tetragonal SmSF(001)/monoclinic hafnium trisulfide (001) heterostructure by ML-r2SCAN+rVV10 with HSE06 band edges (remark: 4f levels left out) -> valence band offset ΔE$_v$ (positive if lower in the substrate) -0.26 eV
O in Ti at 900 K by ML-r2SCAN meta-GGA -> grain boundary segregation free energy -0.07 eV
La$_{0.52}$Si$_{0.48}$O$_{1.14}$N$_{0.4}$ glass by ML-r2SCAN meta-GGA (remark: a learned potential made the glass) -> formation energy -2.85 eV per atom
Sc$_4$Ti$_8$SnP$_2$Pb$_2$ (P$\bar{4}$2m) by ML-r2SCAN meta-GGA (remark: without LO-TO splitting) -> top zone-centre optical mode 333 cm⁻¹
Zr$_2$TiNi$_4$Bi$_4$ (Pm) by ML-r2SCAN meta-GGA -> predicted band gap 0.00 eV
Mg$_2$VBr$_6$ (P2$_1$/m) by ML-HSE06 hybrid DFT -> predicted band gap 4.23 eV
Ca3CdS4 (P-43m), Cd on S's site by ML-HSE06 hybrid DFT (remark: further charges may be stable) -> E(0/1-) - E$_{VBM}$ 3.59 eV
YSc$_2$Mg$_2$ (011) surface (Cmcm) by ML-r2SCAN meta-GGA -> specific surface energy 1.15 J/m²
Be3Te2S (Cc) by ML-r2SCAN meta-GGA -> direction-averaged phonon thermal conductivity of the isotopically pure crystal at 300 K from the Boltzmann transport equation with r2SCAN 37 W/m·K
SrHf$_{0.75}$Ti$_{0.25}$O$_3$–KTa$_{0.75}$Nb$_{0.25}$O$_3$ heterointerface grown on YInO$_3$(001) by an ML model of a dielectric-dependent hybrid + spin-orbit coupling (remark: this method failed a lab check) -> conduction band offset ΔE$_c$ (positive if lower in the first layer) -1.24 eV
Nb5Ru6Au (Immm) by ML-r2SCAN meta-GGA -> shear modulus 83 GPa
Cs$_4$Rb$_6$Cd$_5$Pb$_5$S$_{20}$ (R3) by ML-r2SCAN meta-GGA -> enthalpy of formation -0.92 eV per atom
SrAcHf (Pmmn), neutral Sr vacancy, under strontium-rich conditions by ML-r2SCAN meta-GGA -> defect formation enthalpy ΔH$_f$ 1.36 eV
CdGeP2 (I-42d) by ML-r2SCAN, quasi-harmonic to first order -> mean linear thermal expansion coefficient at 300 K from r2SCAN 5.9 ppm/°C
indium trinitrate (13$\bar{3}$) surface (Cc), from the bulk band edges by ML-r2SCAN meta-GGA -> ionization potential 8.59 eV
Zr$_2$TiO$_6$ (P4$_2$/mnm), neutral O vacancy, under oxygen-rich conditions by ML-r2SCAN meta-GGA -> defect formation enthalpy ΔH$_f$ 6.19 eV